Ni₂HSi(110) (#225) | ML-RPBE | adsorption energy of H by RPBE -0.16 eV